Approximate values from a learned model for known or invented materials (not first-principles results):

ML-r2SCAN run on ordered Hg2Pb3Se3.5S1.5 (R3m, no. 160) finished: Frohlich coupling strength for holes = 1.63